ML-r2SCAN+rVV10 with HSE06 band edges gives Fd-3m Ge(110) on R-3 CaPtF6(01-12) a band offset VBM(Ge) − VBM(CaPtF<sub>6</sub>) of 3.82 eV.